README: all listed values are machine-learned estimates of what the stated method would give and should not be cited as calculations or measurements. Some random noise has been added.

In the case of the Cr_Ge substitutional defect with the Ta interstitial as its nearest neighbour in SiGe, ordered as zinc blende (the real alloy is random), the binding energy (drop in energy from two distant neutral defects to one neutral pair) from ML-predicted HSE06 is 2.6 eV.
If you need the relaxed work of separation for CuZn(110)/C40-type TaSi2(11-21) with an amount of N equivalent to 3/4 ML between film and substrate (remark: this method has passed no lab check, and failed one on pairs that react), ML-predicted r2SCAN+rVV10 gives 1.1 J/m2.
Applied to a vacancy decorated with one P on adjacent substitutional sites in silicon with the Ti_i defect attached (remark: all defects neutral), ML-predicted HSE06 gives the binding energy of the added interstitial as about 3.1 eV.
This section concerns the 1NN complex of an extra Zr atom between lattice sites with one F atom in an interstitial position in rutile TiO2, whose binding energy (drop in energy from two distant neutral defects to one neutral pair) in ML-predicted HSE06 is 3.8 eV.
ML-predicted r2SCAN+rVV10 puts the film-substrate work of separation (including relaxation, with the impurity remaining on the surface where it is more stable) for Ag(111) on β-YF3-type YF3(111) with Mg at a coverage of 1/4 ML between them (remark: this method failed a lab check: a work of adhesion's change between two substrates) at 1.20 J/m2.
ML-predicted HSE06 pair binding energy for the Hf_Sn substitutional defect and an interstitial H atom on neighbouring sites in SnO (remark: all defects neutral): 2.3 eV.
Using ML-predicted r2SCAN, we find that the interfacial segregation energy (energy at the preferred interface site, taking the semiconductor interior as zero) for interstitial vanadium at the junction of amorphous Ti0.8B0.2O1.63N0.18 and SiGe(001) (remark: an idealized interface; a learned potential made the glass) is about -2.4 eV.
Using ML-predicted HSE06, we find that the interstitial detachment energy (cost of moving the added interstitial far from the cluster, all species neutral) for an extra C atom between lattice sites added to the dopant-decorated vacancy Be2V in Ge is about 4.7 eV.
Estimated relaxed separation work (lower of the values for leaving the impurity on the film or on the substrate) for Ta(110) on scheelite-type LiYF4(101) with 4.4 atoms/nm² of S between them (remark: not checked against measurements) (ML-predicted r2SCAN): about 0.38 J/m².
The predicted defect binding energy (pair and separate parts all uncharged, positive means bound) for interstitial B paired with Au substituting for Si at nearest-neighbour distance in silicon, using ML-predicted HSE06, is about 1.89 eV.
Based on ML-predicted r2SCAN, the dopant segregation energy for substitutional S at the interface of Si(110) with an overlayer of NbGe2 (remark: an idealized interface) is estimated at about -2.2 eV.
The predicted binding energy (drop in energy from two distant neutral defects to one neutral pair) for Ta on the La sublattice adjacent to the Sb-on-O substitution in La2O3, using ML-predicted HSE06, is 3.69 eV.
Question: For a single Ti interstitial attached to the vacancy-centred Zn2V cluster in Ge, what is the incremental binding energy (separate cluster and interstitial minus the combined complex, all neutral) in ML-predicted HSE06? Answer: 2.29 eV.
Estimated defect binding energy (pair and separate parts all uncharged, positive means bound) for a complex of Sr at a site normally held by Y and an extra Nb atom between lattice sites at nearest-neighbour separation in bixbyite Y2O3 (ML-predicted HSE06): 4.66 eV.
We consider C substituting for Ge paired with the B-on-Si substitution at nearest-neighbour distance in SiGe, ordered as zinc blende (the real alloy is random), for which the ML-predicted HSE06 complex binding energy (sum of the two neutral formation energies minus that of the neutral pair) is -0.5 eV.
This section concerns the B_Si substitutional defect at the boundary between Si(001) and a film of YIr (remark: an idealized interface), whose dopant segregation energy (positive if the dopant prefers the semiconductor interior to every interface site) in ML-predicted r2SCAN is -0.6 eV.
Within the ML-predicted HSE06 approximation, the neutral-pair binding energy for substitutional Mn with Pt substituting for Si as its nearest neighbour in silicon takes the value 0.81 eV.
Based on ML-predicted HSE06, the pair binding strength (energy by which the neutral pair lies below its separate neutral constituents) for one Co atom in place of a host La atom in the first coordination shell of Br occupying one O site in LaAlO3 (R-3c) is estimated at 3.1 eV.
